ML estimates for possibly hypothetical materials (not calculations)

At the ML-r²SCAN+rVV10 level, NaSn3Ge6AsF28 (space group P21) shows a hole density of states mass of 6 m_e.

According to ML-r²SCAN+rVV10, ordered ZnGeSb₁.₅P₀.₅ (space group C2) has a zero point energy of 31 meV/atom.

According to ML-r²SCAN, La₃CuSiS₇ (space group C2/c) has a vibrational free energy (298 K) of -8 meV/atom.

According to ML-r²SCAN, the (001) face of Cu₂UO₂(VO₄)₂ (space group C2/m) has a tensile surface stress averaged over directions of 0.1 N/m.